Estimates, from a fitted model

Each compound, then its ML-estimated melting temperature [kelvin]
Ga$_{4}$Zr$_{5}$ is 1800
Na$_{2}$IrCaO$_{4}$ is 1400
GaNaSe$_{2}$ is 1000
CaRbCl$_{3}$ is 1000
F is 78
Ti$_{2.4}$Mn$_{0.6}$ is 1500
Cs$_{2}$SBr$_{6}$ is 810
Mn$_{3}$SbF$_{11}$ is 920
AlH$_{9}$C$_{3}$ is 300
Se$_{0.75}$S$_{0.25}$ is 460
Cr$_{2}$Y is 1600
GeS$_{4}$ is 580
I$_{2}$O$_{7}$ is 460
GaCsI$_{4}$ is 670
Pb$_{2}$SnCs$_{4}$RbCl$_{15}$ is 770
Ni$_{3}$MnGe$_{2}$ is 1200
AlBeP$_{2}$ is 1900
InTb2Y is 1500
PrK$_{3}$Br$_{6}$ is 910
Ir$_{8}$Sn$_{9}$Nd$_{26}$ is 1400
GaMnBTe$_{4}$ is 1000
Ru$_{8}$Sn$_{9}$Ho$_{26}$ is 1500
NiLi is 990
PrAs$_{4}$Ge is 1200